# Properties predicted by machine learning for known or invented materials (not first-principles results)

Crystal	Functional	Remark	Energy of formation from the elements [eV per atom]
amorphous Sn69Ca24Al7 oxide	ML-r²SCAN+rVV10	a learned potential made the glass	-2.13
Nb$_{47}$Sn$_{19}$Se$_{28}$S$_{6}$ glass	ML-r²SCAN+rVV10	a learned potential made the glass	-0.40
(Ta$_{2}$O$_{5}$)$_{0.529}$(HfO$_{2}$)$_{0.347}$(La$_{2}$O$_{3}$)$_{0.124}$ glass	ML-r²SCAN+rVV10	a learned potential made the glass	-3.29
(In$_{2}$O$_{3}$)$_{0.685}$(Ga$_{2}$O$_{3}$)$_{0.167}$(MgO)$_{0.148}$ glass	ML-r²SCAN+rVV10	a learned potential made the glass	-1.89
(Ta$_{2}$O$_{5}$)$_{0.342}$(TiO$_{2}$)$_{0.47}$(HfO$_{2}$)$_{0.188}$ glass	ML-r²SCAN+rVV10	a learned potential made the glass	-3.20
Si$_{11}$Sb$_{4}$Te$_{60}$S$_{25}$ glass	ML-r²SCAN+rVV10	a learned potential made the glass	-0.09
(Ta$_{2}$O$_{5}$)$_{0.6}$(SrO)$_{0.256}$(ZrO$_{2}$)$_{0.144}$ glass	ML-r²SCAN+rVV10	a learned potential made the glass	-3.16
Ge$_{13}$Sb$_{3}$Te$_{14}$Se$_{70}$ glass	ML-r²SCAN+rVV10	a learned potential made the glass	-0.04
Te$_{66}$S$_{34}$ glass	ML-r²SCAN+rVV10	a learned potential made the glass	0.13
amorphous Hf44Zr29Y27 oxide	ML-r²SCAN+rVV10	a learned potential made the glass	-3.77
(HfO$_{2}$)$_{0.526}$(SiO$_{2}$)$_{0.331}$(Al$_{2}$O$_{3}$)$_{0.074}$(Lu$_{2}$O$_{3}$)$_{0.069}$ glass	ML-r²SCAN+rVV10	a learned potential made the glass	-3.43
SiO$_{0.651}$N$_{0.899}$ glass	ML-r²SCAN+rVV10	a learned potential made the glass	-1.74